Learned estimates of DFT results for materials that may not exist:

AlAs/Al0.125Ga0.875As0.5625P0.4375 on In0.25Ga0.75As(001) | ML-HSE06 + spin-orbit coupling (remark: this method failed a lab check) | valence-band edge of AlAs above that of Al0.125Ga0.875As0.5625P0.4375: -0.43 eV
FrAs3 (space group Im-3), neutral V_{Fr} defect, Fr-rich growth conditions | ML-r2SCAN | E_form: 2.62 eV
a-(La2O3)0.562(BaO)0.438 | ML-r2SCAN (remark: a learned potential made the glass) | static k value: 22.5
Co23Al3SiGe6 (space group P6mm) | ML-r2SCAN | bulk modulus B0: 188 GPa